formula; symmetry; theory; electron effective mass [m0]
UO2Br2; P-1; ML-r2SCAN; 29
monoclinic K4SrCd2BF13; C2/c, No. 15; ML-r2SCAN; 0.68